As2 O7 Ti1 (C2/c, no. 15), Al(Ti) by ML-HSE06 hybrid DFT (remark: further charges may be stable) -> acceptor ionization energy (0/−) 0.81 eV
Al6 As2 Ni24 P1 (Immm, no. 71), (112) facet by ML-RPBE -> ΔE_H (RPBE) -0.67 eV
F16 Mn3 Mo2 O8 Te4 (P21/c, no. 14) by ML-r²SCAN+rVV10 -> hole effective mass m_p* 21.1 m0
β-Al1.25Ga0.75O3/β-Ga2O3 interface, pseudomorphic on β-Ga2O3(−201) by an ML model of a dielectric-dependent hybrid + SOC (remark: this method failed a lab check) -> valence band discontinuity ΔE_v (positive if higher in the first layer) -0.26 eV